Estimates from a network trained on simulations (not simulated directly)

We ran ML-r2SCAN on CuGa₃Mg₃Pd₂ in #189 and found that its plasma frequency is 5.69 eV. We ran ML-r²SCAN+rVV10 with HSE06 band edges on a film of tetragonal Ti₅Si₄(100) on monoclinic HfZrO₄(10-2) [ferroelectric hafnia (210)] (remark: this method failed a lab check) and found that its electron barrier is 1.37 eV. We ran an ML model of a dielectric-dependent hybrid + spin-orbit coupling on the interface of La₀.₅Bi₀.₅Al₀.₇₅In₀.₂₅O₃ with SrSnO₃ on a (001) PbHf₀.₂₅Ti₀.₇₅O₃ substrate (remark: this method failed a lab check) and found that its electron barrier from the first layer into the second is -0.77 eV. When a dilute Ge solute in bcc Ta is calculated with ML-r2SCAN, the heat of solution from its element is -0.56 eV. When the N_Ge defect in Ca₃GeO in #62 is calculated with ML-HSE06 (remark: further charges may be stable), the transition level above valence band (0/-1) is 0.55 eV. When Br₄GaRh in #52 is calculated with an ML model of a calculation of effective masses (r²SCAN on HSE06's structure, without spin-orbit coupling), the mean hole mass is 4.2 mₑ. We ran ML-r²SCAN with HSE06's shift on amorphous Nb48Hf35Si17 oxynitride with 45% N (remark: a learned potential made the glass; this method failed a lab check) and found that its predicted Tauc gap is 3.10 eV. We ran ML-r²SCAN+rVV10 with HSE06 band edges on a rhombohedral CuAlO₂(01-12)/cubic Sc₂O₃(100) stack and found that its valence offset (film less substrate) is 1.66 eV. When AgCoPd₄ in #123 is calculated with ML-r2SCAN, the plasma frequency is 6.08 eV. We ran ML-r²SCAN+rVV10 with HSE06 band edges on a monoclinic YNbO₄(010)/hexagonal K₃P(10-10) stack and found that its valence offset (film less substrate) is -4.39 eV. When Ti on Ni's site in AgNiSbS3 in P212121 (in the growth that favours it most) is calculated with ML-r²SCAN with HSE06 band edges (remark: further charges may be stable), the formation energy with Fermi level in mid gap is 1.84 eV. We ran ML-HSE06 on MoO₅Pu in #36 and found that its electronic permittivity is 4.35. We ran ML-r2SCAN on a (121)-oriented MnPt₂Y surface in #47 and found that its work function is 3.85 eV. When the ZnTe(001)/ScNi₂ interface is calculated with ML-r2SCAN, the interface energy is 0.37 J/m². We ran ML-r2SCAN on ScCuGe in P-62m and found that its plasma energy in r2SCAN is 1.81 eV. We ran ML-HSE06 on Cr on Sn's site in ZnSnO3 in R3c (remark: further charges may be stable) and found that its transition level above valence band (0/-1) is 1.65 eV. When amorphous 43.9In₂O₃–34.5GeO₂–21.6WO₃ (mol%) is calculated with ML-r²SCAN+rVV10 (remark: a learned potential made the glass), the density is 6.32 g/cm³. We ran ML-r2SCAN on Cs2NaYGeI6Br2 in P-1 and found that its shear modulus is 5.9 GPa. When a La₀.₆Sm₀.₄O₀.₉₁N₀.₃₉/GaN gate stack is calculated with ML-r²SCAN with hybrid band edges (remark: a learned potential made the glass; this method failed a lab check; 4f levels left out), the electron barrier is 0.57 eV. When an Y₀.₆Al₀.₄O₁.₅/Ge gate stack is calculated with ML-r²SCAN with hybrid band edges (remark: a learned potential made the glass; this method failed a lab check), the electron barrier is 2.76 eV. We ran ML-r2SCAN on a (001)-oriented Co₃Ga₄Ni surface in #123 and found that its work function is 4.36 eV. We ran ML-r²SCAN+rVV10 on Sr2F5 in R-3m and found that its shear modulus is 35.8 GPa. When PdPtZnZr in #216 is calculated with ML-r2SCAN, the formation energy is -0.81 eV/atom. When the (001) surface of NaHgP in P4/nmm is calculated with ML-r2SCAN, the ionization potential is 3.25 eV.